Specification: ML-estimated thermal conductivity of Co0.225Fe0.025TiS2, 0.0063 W/(cm K)
It is known that NaCo2Sb2 has an ML-estimated room-temperature thermal conductivity of 21.2 W/(m K).
RT ML-estimated coefficient of thermal conductivity of Sr(KO)2: 0.0138 W/(cm K)
Properties of Bi3Ag9Tl2S10
ML-estimated thermal conductivity: 0.12 W/(m K)
Recall that the ML-estimated thermal conductivity κ of SrLiP is 6.6 W/(m K).
RuSb0.976Bi0.024 shows an ML-estimated thermal conductivity λ of around 9.4 W/m·K.
Figure 3. Structure of Zr1.0752Lu0.0448Ir0.98Sb0.9, whose ML-estimated thermal conductivity is 7.6 W/(m K).
CoCl has an ML-estimated total thermal conductivity of 4.77 W/(m K) at room temperature.